Within ML-r2SCAN, the InVO2(10-10) surface in P6_3mc is found to have an electron work function of 3.74 eV. the ZrAsAl(11-20) surface in P6_3/mmc was studied in ML-r2SCAN+rVV10, where its specific surface energy equals 1.16 J m⁻². Co4YMg in F-43m was studied in ML-r2SCAN, where its E_f equals -0.04 eV/atom. CuThSi in P6_3/mmc was studied in ML-r2SCAN, where its bulk modulus B0 equals 117 GPa. the Ga3Pd4Si(11-23) surface in R3 was studied in ML-r2SCAN, where its specific surface energy equals 1.24 J m⁻². Within ML-PBEsol + spin-orbit coupling, Nb2SnSb2W in P6_3/mmc is found to have an electrical resistivity at 300 K of 64 μΩ cm. 65.3Ta2O5-18.2TiO2-16.5HfO2 glass (mol%) was studied in ML-r2SCAN+rVV10 (remark: a learned potential made the glass), where its ρ equals 7.38 g/cc. the ZnTe(110)/Ti5Si3 interface was studied in ML-r2SCAN, where its specific interface energy γi equals 1.03 J m⁻². Y6TeO12 in R-3 was studied in ML-HSE06, where its predicted E_gap equals 4.78 eV. Within ML-r2SCAN, Si0.78Sr0.22O0.352N0.952 glass (remark: a learned potential made the glass) is found to have a static dielectric constant ε0 of 9.6. PdRbCs3I6Br4 in P4/mmm was studied in ML-r2SCAN+rVV10, where its predicted E_gap equals 0.48 eV. Within ML-r2SCAN, AlSb2O6 in P4_2/mnm is found to have an E_f of -1.91 eV/atom. Within ML-r2SCAN+rVV10, the (110) surface of AlGaSb2 in Pmc21 is found to have a VBM depth below vacuum of 4.86 eV. the SnGeTe2(010) surface in Pmc2_1 (from the bulk band edges) was studied in ML-r2SCAN+rVV10, where its VBM depth below vacuum equals 4.36 eV. Within ML-r2SCAN, AlInHf4N2 in Pmmm is found to have a shear modulus G of 98 GPa. Within ML-r2SCAN+rVV10, monoclinic As2Te3(100) grown on delafossite PtCoO2(0001) (remark: this method failed a lab check) is found to have a separation work of 3.24 J m⁻².